Surrogate-model predictions

TmTl (110) [Pm-3m] on AlGaN$_2$ (010) [Pmc2$_1$] [wurtzite (10-10)] | ML-predicted r2SCAN+rVV10 (remark: this method failed a lab check: work of separation) | work of separation: 2.5 J/m²
BiO$_2$ (100) [C2/c] on ZnS (110) [F-43m] | ML-predicted r2SCAN+rVV10 | work of separation: 0.5 J/m²
Nb$_3$Pt (100) [Pm-3n] on Hf (0001) [P6$_3$/mmc] | ML-predicted r2SCAN+rVV10 | work of separation: 4.5 J/m²
Ni(001) on Nb2C(0001) (anti-CdI2 structure) | ML-predicted r2SCAN+rVV10 (remark: this method has passed no lab check, and failed one on pairs that react) | work of separation: 5.3 J/m²
Ru$_2$Si (010) [Pnma] on MnS (100) [Fm-3m] | ML-predicted r2SCAN+rVV10 (remark: this method failed a lab check: work of separation) | work of separation: 1.8 J/m²
Dy (0001) [P6$_3$/mmc] on CoGe (100) [C2/m] | ML-predicted r2SCAN+rVV10 | work of separation: 3.5 J/m²
WN (10-10) [P-6m2] on NiGe (001) [Pnma] | ML-predicted r2SCAN+rVV10 | work of separation: 1.3 J/m²
I4/mmm ZrAl3(001) on Fm-3m YSe(100) | ML-predicted r2SCAN+rVV10 | work of separation: 1.9 J/m²
HfRu (100) [Pm-3m] on SmRh (110) [Pm-3m] | ML-predicted r2SCAN+rVV10 | work of separation: 3.8 J/m²
V$_3$B$_2$ (100) [P4/mbm] on MgF$_2$ (100) [P4$_2$/mnm] | ML-predicted r2SCAN+rVV10 (remark: this method failed a lab check: work of separation) | work of separation: 1.2 J/m²
I41/amd YSi2(001) on P42/mnm SnO2(100) | ML-predicted r2SCAN+rVV10 (remark: this method failed a lab check: work of separation) | work of separation: 1.9 J/m²
Pm-3n Nb3Sn(111) on P63/mmc Pt2B(0001) | ML-predicted r2SCAN+rVV10 | work of separation: 4.1 J/m²
TiH$_2$ (101) [I4/mmm] on PtF$_4$ (010) [Fdd2] | ML-predicted r2SCAN+rVV10 (remark: this method failed a lab check: work of separation) | work of separation: 4.4 J/m²
P42/mnm CrO2(110) on P-6m2 WC(10-10) | ML-predicted r2SCAN+rVV10 | work of separation: 1.4 J/m²
ZrB$_2$ (10-11) [P6/mmm] on CdTe (100) [F-43m] | ML-predicted r2SCAN+rVV10 (remark: this method failed a lab check: work of separation) | work of separation: 1.7 J/m²
NbSe$_2$ (0001) [P6$_3$/mmc] on K$_2$S (111) [Fm-3m] | ML-predicted r2SCAN+rVV10 (remark: this method failed a lab check: work of separation) | work of separation: 0.3 J/m²
Hf$_5$Ge$_3$ (10-10) [P6$_3$/mcm] on MgAu (110) [Pm-3m] | ML-predicted r2SCAN+rVV10 | work of separation: 2.9 J/m²
Pm-3m Rb3AuO(110) on P21/c NdS2(100) | ML-predicted r2SCAN+rVV10 | work of separation: 0.5 J/m²
PtSi (011) [Pnma] on TaP (001) [I4$_1$md] | ML-predicted r2SCAN+rVV10 | work of separation: 4.1 J/m²
Os (10-10) [P6$_3$/mmc] on Ca$_4$As$_2$O (001) [I4/mmm] | ML-predicted r2SCAN+rVV10 (remark: this method failed a lab check: work of separation) | work of separation: 2.5 J/m²
P-6m2 ZrTe(10-11) on Pnnm CrB4(001) | ML-predicted r2SCAN+rVV10 | work of separation: 3 J/m²
LaGaO$_3$ (100) [Pnma] on Li$_2$S (110) [Fm-3m] | ML-predicted r2SCAN+rVV10 | work of separation: 1.5 J/m²
Pnma HfSi(001) on C2/m CoGe(001) | ML-predicted r2SCAN+rVV10 | work of separation: 3.5 J/m²
LaSn$_3$ (111) [Pm-3m] on RhSi (111) [P2$_1$3] | ML-predicted r2SCAN+rVV10 | work of separation: 2.9 J/m²